# Machine-learning estimates for known or invented materials (not simulated directly)

With ML-r2SCAN, we obtain for the barium gallium vanadium oxide Ba2GaVO6 (space group P-4m2) a conduction-band effective mass of 2.03 m0.

With ML-r2SCAN, we obtain for Ba5As3O9Cl (space group P6_3/m) a conduction-band effective mass of 1.87 m0.